Machine-learning estimates, not calculations

| Formula | Method | Remark | Work of separation [J/m²] |
|---|---|---|---|
| Au(111) on Pd2Si(0001) (Fe2P structure) | ML-predicted r2SCAN+rVV10 | this method has passed no lab check, and failed one on pairs that react | 2.34 |
| CoSi2(110)/BaCO3(001) junction | ML-predicted r2SCAN+rVV10 | this method failed a lab check: work of separation | 0.42 |
| MnPt(101)/ScRh3(111) junction | ML-predicted r2SCAN+rVV10 | - | 4.29 |
| CdTe(100)/YNiBi(100) junction | ML-predicted r2SCAN+rVV10 | - | 1.51 |
| Pm-3n V3Si(100) on Pm-3m YZn(100) | ML-predicted r2SCAN+rVV10 | - | 3.05 |
| Ge2As2Te5(0001)/SiO2(001) (I-42d) junction | ML-predicted r2SCAN+rVV10 | - | 0.43 |
| Pm-3m TmTl(111) on P-3m1 SrMg2N2(0001) | ML-predicted r2SCAN+rVV10 | this method failed a lab check: work of separation | 1.38 |
| rock salt-type CaO(110) covered by Ga(010) | ML-predicted r2SCAN+rVV10 | this method failed a lab check: a work of adhesion's change between two substrates | 1.52 |
| rock salt-type NaCl(110) covered by Sc(0001) | ML-predicted r2SCAN+rVV10 | this method failed a lab check: a work of adhesion's change between two substrates | 0.88 |
| HfN(100)/BaHfN2(001) junction | ML-predicted r2SCAN+rVV10 | this method failed a lab check: work of separation | 0.83 |
| Al(111)/CsH(100) junction | ML-predicted r2SCAN+rVV10 | this method failed a lab check: work of separation | 0.45 |
| P-4m2 AlInAs2(100) [zincblende (110)] on P2/c ScTaO4(110) | ML-predicted r2SCAN+rVV10 | - | 0.9 |